Machine-learning estimates, not calculations

Calculations on R-3m SrNiF6(10-10) with an I4/mcm Co2B(101) overlayer with ML-estimated r²SCAN+rVV10 (remark: this method failed a lab check: work of separation) yield a work of separation per unit area of 1.59 J m⁻².
Calculations on Pm-3m SrTiO3(100) with a Fm-3m VH2(110) overlayer with ML-estimated r²SCAN+rVV10 (remark: this method failed a lab check: work of separation) yield a work of separation per unit area of 1.91 J m⁻².
Calculations on P6_222 NbGe2(0001) with a Fm-3m ThN(100) overlayer with ML-estimated r²SCAN+rVV10 yield a work of separation per unit area of 2.42 J m⁻².
With ML-estimated r²SCAN+rVV10, we obtain for P63/mmc Be(0001) on I41/amd Sn(101) a work of separation per unit area of 1.39 J m⁻².